# Predictions of a model fitted to DFT (not calculations)

Calculations on O-site N (N(O)) in Hf₇ZrO₁₆ in Fm3̄m, #225 with ML-hybrid DFT (HSE06) (remark: further charges may be stable) yield a charge-state transition level (0/-1) referenced to the VBM of 1.6 eV. With ML-HSE06 + spin-orbit coupling, we obtain for the Ga₀.₈₁₂₅Al₀.₁₈₇₅N/In₀.₁₈₇₅Al₀.₅Ga₀.₃₁₂₅N heterojunction grown on AlN(0001) (remark: this method failed a lab check) a conduction band discontinuity ΔEc (positive if higher in In₀.₁₈₇₅Al₀.₅Ga₀.₃₁₂₅N) of -0.3 eV. Calculations on monolayer ZrS2 on As(0001) with ML-r2SCAN+rVV10 yield an ideal work of separation (unrelaxed) of 0.3 J/m^2. Calculations on a (001)-oriented surface of Ti₅Fe₃ in P4/mmm, #123 with ML-RPBE yield a ΔE_CH₃* (RPBE) of 0.1 eV. Calculations on BaAgBr3 in C2/m with ML-hybrid DFT (HSE06) yield a predicted energy band gap of 3.9 eV. Calculations on ML antimonene supported on Td-WTe₂ with ML-r2SCAN+rVV10 yield an ideal work of separation (unrelaxed) of 0.2 J/m^2. With ML-r2SCAN+U and HSE06, we obtain for SnPO₄ in Cmmm, #65 a high-frequency relative permittivity of 4.0. With ML-DFT (r2SCAN), we obtain for CoNi₂Ag₅ in P4̄m2, #115 a B0 of 128 GPa.